# Properties predicted by machine learning for materials that may not exist

Mo32OS63(11-20) slab in P3m1, No. 156 / ML-r²SCAN / ionization energy 5.04 eV
LaIr2 on β-Ga2O3(001) / ML-r²SCAN with HSE06 band edges (remark: this method failed a lab check) / electron barrier 0.21 eV
VTe2/monolayer MoSSe (S side down) contact / ML-r²SCAN+rVV10 with HSE06 band edges (remark: this method failed a lab check) / electron barrier 0.53 eV
2L-Cr3Te4 / ML-r²SCAN+rVV10 (remark: this method failed a lab check) / work of separation 0.390 J/m²
DyOBr in P4/nmm, No. 129, F_O / ML-r²SCAN+rVV10 with HSE06 band edges (remark: further charges may be stable; 4f levels left out) / transition level above valence band (+1/0) 5.41 eV
non-crystalline Co56B41Sc3 / ML-r²SCAN (remark: a learned potential made the glass) / density 7.37 g/cm³
WSi2(001)/SrHfO3(001) stack / ML-r²SCAN+rVV10 with HSE06 band edges (remark: this method failed a lab check) / electron barrier 1.45 eV
Sc3ZrYS7 in Cmcm, No. 63 / ML-r²SCAN+rVV10 / estimated band gap 0.00 eV
Er3O4Cl in Cmcm, No. 63 / ML-r²SCAN (remark: without LO-TO splitting) / top optical phonon 630 cm-1
non-crystalline Bi2O3-doped Ta2O5 (19 mol% Bi2O3) / ML-r²SCAN+rVV10 (remark: a learned potential made the glass) / Young's modulus 82 GPa
Cd(0001) on Sr2TiO4(001) / ML-r²SCAN+rVV10 (remark: this method failed a lab check) / work of separation 0.66 J/m²
Ta2Ge(11-21) slab in P-62m, No. 189 / ML-RPBE / adsorption energy of OH by RPBE -1.83 eV